Estimated by a model fitted to DFT

One Cu atom in an interstitial position in the first coordination shell of a single As atom replacing Si in silicon was studied in ML-predicted HSE06, where its binding energy when E_F lies at the valence band's top equals -0.42 eV.
Substitutional Al on the Si sublattice paired with Cu substituting for Si in α-quartz SiO2 was studied in estimated HSE06, where its binding energy associated with Al_Si(-1) + Cu_Si(-3) → Al_Si–Cu_Si(-4) equals -2.2 eV.
Within surrogate HSE06, Ca on Ga's site next to Na on Ga's site in β-Ga2O3 is found to have a complex binding energy for total charge -2 of -0.05 eV.
The Ca_Al-Cl_N pair in wurtzite AlN (P63mc) was studied in ML-predicted HSE06, where its energy lowering upon pairing, Ca_Al(-1) + Cl_N(+1) → Ca_Al–Cl_N(0) equals 0.95 eV.
A complex of the N_i defect and substitutional Y on the Zn site at nearest-neighbour separation in zinc-blende ZnSe was studied in ML-HSE06, where its defect-pair binding energy for Y_Zn(+1) + N_i(-1) → Y_Zn–N_i(0) equals 0.83 eV.
The first-neighbour pair formed by Ti occupying one Hf site and P on the Hf sublattice in m-HfO2 was studied in estimated HSE06, where its binding energy for E_F pinned at the host's own trapped hole's level equals 0.48 eV.
Mg on Ga's site next to Nb on Ga's site in zinc-blende GaAs was studied in surrogate HSE06, where its binding energy when E_F lies at the conduction band's bottom equals 0.05 eV.
Within ML-estimated HSE06, interstitial Na paired with Na at an interstitial site at nearest-neighbour distance in 4H-SiC is found to have a binding energy, neutral complex from neutral partners of -0.02 eV.
Within estimated HSE06, Li on Al's site next to a vacancy of O in α-Al2O3 is found to have a neutral-state association energy of 7.49 eV.
Cd at a Ga site paired with a Ta atom occupying a Ga site in zinc-blende GaP was studied in ML-predicted HSE06, where its defect-pair binding energy for Cd_Ga(-1) + Ta_Ga(0) → Cd_Ga–Ta_Ga(-1) equals 0.12 eV.
Within ML-estimated HSE06, Hf occupying one Sc site with the Na interstitial as its nearest neighbour in cubic Sc2O3 is found to have a complex binding energy, Hf_Sc(-1) + Na_i(+1) → Hf_Sc–Na_i(0) of 0.59 eV.
The complex formed by O-site C and a vanadium interstitial in wurtzite ZnO was studied in ML-HSE06, where its binding energy E_b (E_F = E_v + E_g/2, positive if bound) equals 2.04 eV.
Within ML-predicted HSE06, Ca on Ga's site next to Hf on Ga's site in wurtzite GaN (P63mc) is found to have a pair binding energy (Ca_Ga(0) + Hf_Ga(+1) → Ca_Ga–Hf_Ga(+1)) of 0.24 eV.
Within ML-HSE06, Cl substituting for O adjacent to a single Hf atom replacing Zr in monoclinic ZrO2 is found to have a charge-conserving binding energy for Cl_O(+1) + Hf_Zr(0) → Cl_O–Hf_Zr(+1) of 0 eV.
Within ML-HSE06, a complex of the O-on-N substitution and Ga on the Si sublattice at nearest-neighbour separation in orthorhombic Si2N2O is found to have a binding energy evaluated at the conduction band's bottom of -0.93 eV.
Within surrogate HSE06, Ga on C's site next to interstitial Fe in diamond is found to have a stabilization energy of the pair in Ga_C(-1) + Fe_i(0) → Ga_C–Fe_i(-1) of 0.63 eV.
The 1NN complex of As at a site normally held by P with Ga occupying one P site in zinc-blende InP (F-43m) was studied in estimated HSE06, where its binding energy (positive if they attract) (As_P(0) + Ga_P(+4) → As_P–Ga_P(+4)) equals 0.1 eV.
The Fe_Hf substitutional defect as a nearest neighbour of the Cd-on-Si substitution in hafnon (HfSiO4) was studied in ML-estimated HSE06, where its binding energy with the Fermi level at the valence band's top equals 0.01 eV.
A Na_Mo substitution beside substitutional N on the S sublattice in molybdenite (MoS2) (P63/mmc) was studied in surrogate HSE06, where its binding energy at E_F = mid-gap equals 0.3 eV.
Within ML-HSE06, C on O's site next to Ca on Zr's site in HfZrO4 (Pc) (an ordered alloy) is found to have an association energy for C_O(0) + Ca_Zr(-2) → C_O–Ca_Zr(-2) of 0.23 eV.
Within ML-estimated HSE06, a complex of substitutional S on the O sublattice and interstitial Ni in bixbyite In2O3 is found to have a binding energy for E_F pinned at mid-gap of -0.23 eV.
Within ML-estimated HSE06, B on Ge's site next to Zn on Ge's site in germanium is found to have a binding energy evaluated at the conduction band's bottom of -0.6 eV.
La at a site normally held by B immediately neighbouring the H interstitial in h-BN (P63/mmc) was studied in ML-HSE06, where its binding energy for La_B(0) + H_i(-1) → La_B–H_i(-1) equals 1.16 eV.
Within surrogate HSE06, the Ag_Cd-I_Te complex in zinc-blende CdTe (F-43m) is found to have a E_B (neutral) of 1.86 eV.
Within estimated HSE06, a vanadium interstitial defect next to magnesium at the titanium position in anatase (titanium(IV) oxide) is found to have an E_bind (Mg_{Ti}[2-] + vanadium_{i}[+] → (Mg_{Ti}–vanadium_{i})[-], positive means attraction) of 0.49 eV.
A single Na interstitial paired with a single Zn atom replacing Y at nearest-neighbour distance in bixbyite Y2O3 was studied in surrogate HSE06, where its E_B (neutral) equals 5.26 eV.